Surrogate-model predictions

θ-Al2O3, 1NN complex of the Cd_Al substitutional defect with the Ga-on-Al substitution by ML-HSE06 => binding energy (attraction positive) for Cd_Al(0) + Ga_Al(0) → Cd_Al–Ga_Al(0) 0.02 eV